Estimated by a model fitted to DFT

| formula | functional | remark | result |
|---|---|---|---|
| BaPd(010)/NiSi2(111) interface | ML-r²SCAN+rVV10 | - | work of separation per unit area 1.62 J/m² |
| Ti5Si3(10−10)–Pd(111) interface | ML-r²SCAN+rVV10 | this method has passed no lab check, and failed one on pairs that react | interface separation energy 4.81 J/m² |
| Cmc21 Rb2Se3(110) on R-3m KPrTe2(0001) | ML-r²SCAN+rVV10 | - | work of separation per unit area 0.42 J/m² |
| P6/mmm LaGa2(10-11) on P-3m1 SrMg2As2(0001) | ML-r²SCAN+rVV10 | this method failed a lab check: work of separation | work of separation per unit area 1.13 J/m² |
| P-31c Ti6O(0001) on F-43m NbRuSb(110) | ML-r²SCAN+rVV10 | this method failed a lab check: work of separation | work of separation per unit area 3.89 J/m² |
| Si2N2O(100)/Ba2MgWO6(111) interface | ML-r²SCAN+rVV10 | - | work of separation per unit area 1.32 J/m² |
| Fd-3m ZrW2(110) on Pm-3m ZrIr3(100) | ML-r²SCAN+rVV10 | - | work of separation per unit area 6.18 J/m² |
| YAg(110)/TaN(10-10) (P-62m) interface | ML-r²SCAN+rVV10 | - | work of separation per unit area 4.06 J/m² |
| MoSi2(101)/BP(111)B interface | ML-r²SCAN+rVV10 | this method failed a lab check: work of separation | work of separation per unit area 2.31 J/m² |
| Pnma SrZrO3(010) on R-3m LiCoO2(10-14) | ML-r²SCAN+rVV10 | - | work of separation per unit area 2.07 J/m² |
| Hf2Ge(211)/Ni3C(01-12) interface | ML-r²SCAN+rVV10 | - | work of separation per unit area 4.21 J/m² |
| Fd-3m LaRu2(100) on I4/mmm TaNi2(110) | ML-r²SCAN+rVV10 | - | work of separation per unit area 3.63 J/m² |
| Nb3B4(001)/Co2AlSi2(0001) interface | ML-r²SCAN+rVV10 | - | work of separation per unit area 4.35 J/m² |
| I4/mmm Pt2Si(101) on P-6m2 MoC(10-11) | ML-r²SCAN+rVV10 | - | work of separation per unit area 3.08 J/m² |
| HgIn(01-12)/FePt(101) interface | ML-r²SCAN+rVV10 | - | work of separation per unit area 2.17 J/m² |
| NiS(11-20)/Y2C(0001) interface | ML-r²SCAN+rVV10 | - | work of separation per unit area 3.41 J/m² |
| P63/mmc Dy(10-11) on P6422 TaSi2(10-11) | ML-r²SCAN+rVV10 | - | work of separation per unit area 3.28 J/m² |
| HfSi(111)–CuZn(110) interface | ML-r²SCAN+rVV10 | this method has passed no lab check, and failed one on pairs that react | interface separation energy 2.64 J/m² |
| Pm-3m KTaO3(110) on Fd-3m CoCr2O4(100) | ML-r²SCAN+rVV10 | - | work of separation per unit area 2.33 J/m² |
| TaNi2(001)/NbAs(101) interface | ML-r²SCAN+rVV10 | - | work of separation per unit area 3.61 J/m² |
| Pt(100)/LiZnP(110) interface | ML-r²SCAN+rVV10 | this method failed a lab check: work of separation | work of separation per unit area 2.95 J/m² |
| Al(100)/Ag2F(01-11) interface | ML-r²SCAN+rVV10 | - | work of separation per unit area 2.25 J/m² |
| LaGa2(0001)/Sb2Te3(0001) interface | ML-r²SCAN+rVV10 | this method failed a lab check: work of separation | work of separation per unit area 2.01 J/m² |
| quartz-type GeO2(0001)–Y(0001) interface | ML-r²SCAN+rVV10 | this method failed a lab check: a work of adhesion's change between two substrates | interface separation energy 3.21 J/m² |